ML-r2SCAN+rVV10 gives amorphous Ge4Se71Sn25 (remark: a learned potential made the glass) a density of 4.80 g/cm³.